Predictions of a model fitted to DFT (not simulated directly):

* BaMg9Sc3 in C2/m, No. 12: ML-r2SCAN meta-GGA absorptive part of the interband relative permittivity at 5 eV 3.13
* Co3Ag2 in R-3m, No. 166: ML-r2SCAN meta-GGA absorptive part of the interband relative permittivity at 5 eV 4.28